Values estimated by a neural network for known or invented materials (not simulated directly):

monoclinic LiMnNNaO7P in P2_1, #4
functional: ML-r2SCAN+U
me*[001]: 8 m₀

trigonal As2BBaO8 in P3, #143
functional: ML-r2SCAN
me*[001]: 6 m₀